Lu5Si3 on α-Ga2O3(0001) by ML-r2SCAN with HSE06 band edges (remark: this method failed a lab check) → electron barrier -0.10 eV
NbCrN/AlGaN2(000-1) interface by ML-r2SCAN with HSE06 band edges (remark: this method failed a lab check) → electron barrier 1.94 eV
ScRh/GaN(0001) interface by ML-r2SCAN with HSE06 band edges (remark: this method failed a lab check) → electron barrier 0.71 eV
Hf3Rh5/H-terminated diamond(111) interface by ML-r2SCAN with HSE06 band edges (remark: this method failed a lab check) → electron barrier 4.41 eV
Ti5Sn3/Si(001) interface by ML-r2SCAN with HSE06 band edges (remark: this method failed a lab check) → electron barrier 0.34 eV
VPd3/GaSb(110) interface by ML-r2SCAN with HSE06 band edges (remark: this method failed a lab check) → electron barrier 0.41 eV
Hf5Si3/O-terminated diamond(001) interface by ML-r2SCAN with HSE06 band edges (remark: this method failed a lab check) → electron barrier 2.95 eV
Pt2Ge/InGaAs2(001) interface by ML-r2SCAN with HSE06 band edges (remark: this method failed a lab check) → electron barrier 0.06 eV
ScNi/4H-SiC(000-1) interface by ML-r2SCAN with HSE06 band edges (remark: this method failed a lab check) → electron barrier 1.35 eV
PtPb4/Si(001) interface by ML-r2SCAN with HSE06 band edges (remark: this method failed a lab check) → electron barrier 0.65 eV
YSb on AlGaN2(0001) by ML-r2SCAN with HSE06 band edges (remark: this method failed a lab check) → electron barrier 1.39 eV
Zr3Ir/GaAs(110) interface by ML-r2SCAN with HSE06 band edges (remark: this method failed a lab check) → electron barrier 0.48 eV
Ni3Ga on diamond(111) by ML-r2SCAN with HSE06 band edges (remark: this method failed a lab check) → electron barrier 4.30 eV
HfPt3/CdSe(10-10) interface by ML-r2SCAN with HSE06 band edges (remark: this method failed a lab check) → electron barrier -0.02 eV
PdPb2/AlN(000-1) interface by ML-r2SCAN with HSE06 band edges (remark: this method failed a lab check) → electron barrier 3.75 eV
ScNi/O-terminated diamond(110) interface by ML-r2SCAN with HSE06 band edges (remark: this method failed a lab check) → electron barrier 3.58 eV
Pd2B/AlGaAs2(001) interface by ML-r2SCAN with HSE06 band edges (remark: this method failed a lab check) → electron barrier 0.99 eV
AuSn/AlGaN2(10-10) interface by ML-r2SCAN with HSE06 band edges (remark: this method failed a lab check) → electron barrier 1.88 eV
YPt2 on 4H-SiC(000-1) by ML-r2SCAN with HSE06 band edges (remark: this method failed a lab check) → electron barrier 1.08 eV
Nb3Sn/Ge(001) interface by ML-r2SCAN with HSE06 band edges (remark: this method failed a lab check) → electron barrier 0.52 eV
LaSi/4H-SiC(000-1) interface by ML-r2SCAN with HSE06 band edges (remark: this method failed a lab check) → electron barrier 2.07 eV
La5Si3/AlGaN2(000-1) interface by ML-r2SCAN with HSE06 band edges (remark: this method failed a lab check) → electron barrier 2.10 eV
PtAl2/3C-SiC(001) interface by ML-r2SCAN with HSE06 band edges (remark: this method failed a lab check) → electron barrier 0.72 eV
WIr3 on 6H-SiC(0001) by ML-r2SCAN with HSE06 band edges (remark: this method failed a lab check) → electron barrier 1.79 eV